Approximate values from a learned model for materials that may not exist:

ML-r²SCAN run on Ir3LaZn2 in P6/mmm, (20-21) face finished: surface energy = 1.71 J/m2
ML-DD-RSH-CAM run on LiO8Ta3 in C2/c, H_i defect (remark: further charges may be stable) finished: transition level above valence band (+1/0) = 5.54 eV